{"compound": "Y5Ag3", "space_group": "Pbam", "method": "ML-r2SCAN meta-GGA", "vibrational free energy (600 K) [meV/atom]": -229}